Estimates for ideal, clean interfaces

Formula, Theory, Remark, Work of separation [J/m²]
tetragonal Sn (110)/hexagonal Hf5Si3 (10-10) interface, ML-predicted r²SCAN+rVV10, -, 2.75
NiAl (110)–CdF2 (111) interface, ML-predicted r²SCAN+rVV10, this method failed a lab check: a work of adhesion's change between two substrates, 0.99
hexagonal LiPd (10-11)/cubic PrMg (100) interface, ML-predicted r²SCAN+rVV10, -, 2.03
P63/mmc Ti2AlC(0001) on I4/mmm Ba2ZnN2(001), ML-predicted r²SCAN+rVV10, this method failed a lab check: work of separation, 1.06